Estimates for ideal, clean interfaces

When BaMgF₄(010) on top of Ba₃V₂O₈(01-12) is calculated with surrogate r²SCAN+rVV10, the interfacial work of separation is 0.93 J m-2.

We ran surrogate r²SCAN+rVV10 on Ir₂P(111) on top of TmIn₃(100) and found that its interfacial work of separation is 3.1 J m-2.

We ran surrogate r²SCAN+rVV10 on PtCoO₂(0001) on top of BaSiN₂(010) (remark: this method failed a lab check: work of separation) and found that its interfacial work of separation is 2.1 J m-2.

We ran surrogate r²SCAN+rVV10 on Pm-3m RuAl(100) on P-43m Cu3VS4(100) (remark: this method failed a lab check: work of separation) and found that its interfacial work of separation is 2.72 J m-2.

We ran surrogate r²SCAN+rVV10 on FeB(110) on top of CuAlTe₂(001) (remark: this method failed a lab check: work of separation) and found that its interfacial work of separation is 1.36 J m-2.

We ran surrogate r²SCAN+rVV10 on Nb₃Si(110) on top of RuAs₂(010) (remark: this method failed a lab check: work of separation) and found that its interfacial work of separation is 3.88 J m-2.

When P63/mmc RhTe(10-11) on Pnma BaSi2O5(100) is calculated with surrogate r²SCAN+rVV10 (remark: this method failed a lab check: work of separation), the interfacial work of separation is 0.47 J m-2.

We ran surrogate r²SCAN+rVV10 on Pm-3m NbRh3(100) on R-3m Ti8C5(01-12) and found that its interfacial work of separation is 4.17 J m-2.